Surrogate-model predictions

hexagonal BN, Cl at a site normally held by N and Be at a site normally held by B on neighbouring sites by ML-HSE06 (remark: shallow levels aren't counted) => position of the +1/0 level above the VBM 4.76 eV
wurtzite AlN [P63mc], V_Al vacancy next to a Li_i interstitial by ML-predicted HSE06 (remark: shallow levels aren't counted) => thermodynamic charge transition level (-1/-2) from the valence band 2.16 eV
wurtzite BeO, single N atom replacing O immediately neighbouring the Nb-on-Be substitution by ML-HSE06 (remark: shallow levels aren't counted) => transition level for 0/-1 relative to the VBM 7.73 eV
polar orthorhombic HfO2, substitutional La on the Hf sublattice beside a Fe_Hf substitution by surrogate HSE06 (remark: shallow levels aren't counted) => ε(+1/0) referenced to the valence band edge 0.75 eV
monoclinic ZrO2, La_Zr-W_Zr complex by ML-estimated HSE06 (remark: shallow levels aren't counted) => thermodynamic charge transition level (0/-1) from the valence band 3.74 eV
wurtzite GaN [P63mc], In_Ga-V_N pair by ML-estimated HSE06 (remark: shallow levels aren't counted) => +3/+2 thermodynamic level (from VBM) 0.16 eV
monoclinic Ga2O3, Fe at an interstitial site as a nearest neighbour of a single C atom replacing Ga by estimated HSE06 (remark: shallow levels aren't counted) => transition level for +4/+3 relative to the VBM 0.12 eV
4H-SiC, Ge_Si-H_i complex by ML-predicted HSE06 (remark: shallow levels aren't counted) => E(+1/-1) − E_VBM 1.85 eV